Estimated by a model fitted to DFT

ZrTe5(010) with a Ta2Ni(101) overlayer | ML-r2SCAN+rVV10 | work of separation per unit area: 2.3 J/m²
film of Ta(110) on Nb-terminated NbB2(0001) | ML-r2SCAN+rVV10 (remark: this method has passed no lab check, and failed one on pairs that react) | interface separation energy: 5.6 J/m²
Sr2Ta2O7(010) with a NdScO3(100) overlayer | ML-r2SCAN+rVV10 | work of separation per unit area: 1.3 J/m²
Pt2Si(101) with a Zr5Si3(0001) overlayer | ML-r2SCAN+rVV10 | work of separation per unit area: 3.5 J/m²
Hf3Al3C5(0001) with a PrB6(111) overlayer | ML-r2SCAN+rVV10 | work of separation per unit area: 2.7 J/m²
Fm-3m Na2Se(110) on I4/mmm Ba2HfS4(001) | ML-r2SCAN+rVV10 | work of separation per unit area: 0.4 J/m²
Ba4Sb2O(101) with a LaRu2(111) overlayer | ML-r2SCAN+rVV10 (remark: this method failed a lab check: work of separation) | work of separation per unit area: 1.4 J/m²
CaF2(110) with a ZnV2O6(001) overlayer | ML-r2SCAN+rVV10 | work of separation per unit area: 0.4 J/m²
ScS(100) with a Pt(100) overlayer | ML-r2SCAN+rVV10 | work of separation per unit area: 3.4 J/m²
Mg2Si(110) with a Zn2V2O7(021) overlayer | ML-r2SCAN+rVV10 | work of separation per unit area: 1.6 J/m²
Pm-3m TbMg(111) on Fm-3m TaC(100) | ML-r2SCAN+rVV10 | work of separation per unit area: 2.1 J/m²
P63/mmc Zr2InN(0001) on Pm-3m FeNi3(111) | ML-r2SCAN+rVV10 | work of separation per unit area: 4.8 J/m²
bcc W(110) with a CoGa(110) overlayer | ML-r2SCAN+rVV10 | work of separation per unit area: 4.7 J/m²
CuGaSe2(110) with a ThTe(110) overlayer | ML-r2SCAN+rVV10 (remark: this method failed a lab check: work of separation) | work of separation per unit area: 1.5 J/m²
YN(100) with a Mo(100) overlayer | ML-r2SCAN+rVV10 (remark: this method failed a lab check: work of separation) | work of separation per unit area: 2.3 J/m²
V(110) with a BaAg2(011) overlayer | ML-r2SCAN+rVV10 | work of separation per unit area: 2 J/m²